{"formula": "AcSbO2Se", "sg": "Cmcm", "case": "(041) surface, from the bulk band edges", "xc": "ML-DFT-r2SCAN", "VBM depth below vacuum [eV]": 4.78}
{"formula": "amorphous Ge30S36Se34", "xc": "ML-r2SCAN+D3", "remark": "a learned potential made the glass", "E_form [eV per atom]": -0.20}
{"formula": "Ra2Be2ZnGe4P6", "sg": "P1", "xc": "ML-r2SCAN+rVV10", "effective hole mass [mₑ]": 0.53}
{"formula": "Mn", "sg": "I-43m", "case": "Pt as a dilute alloying solute", "xc": "ML-DFT-r2SCAN", "heat of solution with respect to the pure elemental solute [eV]": -1.38}
{"formula": "SrSnO3 (001) covered by Ir (111)", "xc": "ML-r2SCAN+rVV10 with HSE06 band edges", "barrier height Φ_Bn [eV]": 0.73}
{"formula": "Zn0.25Cd0.75Se/In0.375Ga0.625As0.375Sb0.625 on InP(001)", "xc": "ML-HSE06 with spin–orbit coupling", "remark": "this method failed a lab check", "conduction-band edge of In0.375Ga0.625As0.375Sb0.625 above that of Zn0.25Cd0.75Se [eV]": 0.28}
{"formula": "ZrVSi/H-terminated diamond (111) metal-semiconductor junction", "xc": "ML-r2SCAN with HSE06 band edges", "remark": "this method failed a lab check", "barrier height Φ_Bn [eV]": 4.52}
{"formula": "FeSi2Ru2W5C6", "sg": "Immm", "xc": "ML-DFT-r2SCAN", "bulk elastic modulus [GPa]": 316}
{"formula": "intermetallic TiVNi2(221) surface", "sg": "Cmcm", "xc": "ML-RPBE", "energy of adsorption of OH (GGA-RPBE) [eV]": -1.60}
{"formula": "P-62m Yb3Si5(10-10) on Ibam SiS2(010)", "xc": "ML-r2SCAN+rVV10 with HSE06 band edges", "remark": "this method failed a lab check", "barrier height Φ_Bn [eV]": 0.77}
{"formula": "Ruddlesden-Popper Ca3Ti2O7 (110)/orthorhombic ScAlN2 (100) [wurtzite (11-20)] heterostructure", "xc": "ML-r2SCAN+rVV10 with HSE06 band edges", "valence-band edge of Ca3Ti2O7 above that of ScAlN2 [eV]": -1.91}
{"formula": "intermetallic TaNiCoZn", "sg": "P2_1/m", "xc": "ML-DFT-r2SCAN", "formation energy from the elements [eV per atom]": -0.20}
{"formula": "cesium strontium indium phosphide (Cs3Sr3InP4)", "sg": "P6_3mc", "xc": "ML-r2SCAN+rVV10", "formation energy from the elements [eV per atom]": -0.90}
{"formula": "GaAs0.375Sb0.625–Al0.875Ga0.125As0.0625Sb0.9375 heterointerface on a (110) InP substrate", "xc": "ML-HSE06 with spin–orbit coupling", "remark": "this method failed a lab check", "valence-band edge of GaAs0.375Sb0.625 above that of Al0.875Ga0.125As0.0625Sb0.9375 [eV]": 0.06}
{"formula": "K2AgSbS3", "sg": "P2_13", "xc": "ML-r2SCAN+rVV10", "bulk elastic modulus [GPa]": 19.8}
{"formula": "intermetallic VCr3Pd12", "sg": "P4/mmm", "xc": "ML-DFT-r2SCAN", "rigidity modulus [GPa]": 66}
{"formula": "intermetallic CrNi6Cu(001) surface", "sg": "P4/nmm", "xc": "ML-DFT-r2SCAN", "surface energy σ [J/m²]": 2.24}
{"formula": "Ge0.875Sn0.125/GaP on Zn0.875Cd0.125Se(001)", "xc": "ML-HSE06 with spin–orbit coupling", "remark": "this method failed a lab check", "valence-band edge of Ge0.875Sn0.125 above that of GaP [eV]": 1.01}
{"formula": "SiAsSe glass (atomic ratio Si:As:Se = 12:50:38)", "xc": "ML-r2SCAN+D3", "remark": "a learned potential made the glass", "estimated gap without tail states [eV]": 1.66}
{"formula": "Ti3SiC2 on SiGe(001)", "xc": "ML-DFT-r2SCAN", "interfacial energy [J/m²]": 0.58}
{"formula": "Be5Au on InAlAs2(001)", "xc": "ML-DFT-r2SCAN", "interfacial energy [J/m²]": 0.93}
{"formula": "Ga2SeTe2", "sg": "R3m", "xc": "ML-HSE06+D3", "estimated electronic band gap [eV]": 1.12}
{"formula": "Au dissolved in Ni at 550 K", "xc": "ML-DFT-r2SCAN", "Gibbs energy of GB segregation [eV]": -0.61}
{"formula": "plutonium yttrium oxide (PuY2O5)", "sg": "C2/c", "xc": "ML-DFT-r2SCAN", "average LTC at room temperature excluding isotope scattering, from r2SCAN Boltzmann transport calculations [W/(m K)]": 4.3}
{"formula": "Ra3Ti2O7", "sg": "Fmm2", "case": "Ra and Ti on each other's sites, charge: 0", "xc": "ML-DFT-r2SCAN", "formation energy of a pair of neighbouring anti-site defects [eV]": 5.05}
{"formula": "scandium copper boride (ScCu2B2)", "sg": "I4/mmm", "case": "(112) surface plane", "xc": "ML-DFT-r2SCAN", "surface energy σ [J/m²]": 1.92}
{"formula": "single-layer PtS2 contacted by TaC (100)", "xc": "ML-r2SCAN+rVV10", "unrelaxed work of adhesion [J/m²]": 1.27}
{"formula": "InIrSe3", "sg": "P21/c", "case": "(201) surface", "xc": "ML-DFT-r2SCAN", "surface energy σ [J/m²]": 0.55}
{"formula": "Ag2GaBO4", "sg": "P-1", "case": "(1-10) surface", "xc": "ML-DFT-r2SCAN", "surface energy σ [J/m²]": 0.58}
{"formula": "single-layer h-BN contacted by ZrC (100)", "xc": "ML-r2SCAN+rVV10", "unrelaxed work of adhesion [J/m²]": 0.36}
{"formula": "strontium manganese hafnium selenide (Sr2MnHfSe5)", "sg": "Cmc2_1", "xc": "ML-r2SCAN+rVV10", "formation energy from the elements [eV per atom]": -1.77}
{"formula": "intermetallic Zr3TcRu2", "sg": "Cmmm", "xc": "ML-DFT-r2SCAN", "rigidity modulus [GPa]": 91}